tetragonal Bi₂TeSe₃Br₈ (space group I4̄) / ML-r²SCAN+rVV10 / m_h* (ab plane): 6.1 m_e
rhombohedral SnLi₃K₃Br₈ (space group R3̄m) / ML-r²SCAN+rVV10 / m_h* (ab plane): 3.3 m_e
Cs2NaAl3F12 (space group R-3m) / ML-r²SCAN / m_h* (ab plane): 17.7 m_e
tetragonal BiTlC₄N₄ (space group I4₁/a) / ML-r²SCAN / m_h* (ab plane): 2.12 m_e
rhombohedral Zr₇GdO₁₅F (space group R3) / ML-r²SCAN / m_h* (ab plane): 4.9 m_e
Er2H2BrCl3 (space group P3m1) / ML-r²SCAN+rVV10 / m_h* (ab plane): 1.88 m_e
hexagonal MgSHBr (space group P6₃mc) / ML-r²SCAN+rVV10 / m_h* (ab plane): 1.31 m_e
FrRbCa3Nb2O9 (space group R32) / ML-r²SCAN / m_h* (ab plane): 5.4 m_e
trigonal SrMgPbF₆ (space group P3̄1c) / ML-r²SCAN / m_h* (ab plane): 1.64 m_e
tetragonal Ga₃I₂Cl (space group I4/mmm) / ML-r²SCAN+rVV10 / m_h* (ab plane): 0.229 m_e
hexagonal Sn₂CaP₂ (space group P6₃/mmc) / ML-r²SCAN+rVV10 / m_h* (ab plane): 1.07 m_e
Sr2VO3 (space group P-3m1) / ML-r²SCAN+U / m_h* (ab plane): 11.3 m_e
Li6BaO4 (space group P63mc) / ML-r²SCAN / m_h* (ab plane): 4.1 m_e
trigonal Nb₄Ca₅O₁₅ (space group P3̄m1) / ML-r²SCAN / m_h* (ab plane): 2.65 m_e
trigonal Sc₃Cu₂AgS₆ (space group P31m) / ML-r²SCAN / m_h* (ab plane): 0.76 m_e
hexagonal LiFrSO₄ (space group P6₃) / ML-r²SCAN / m_h* (ab plane): 13.8 m_e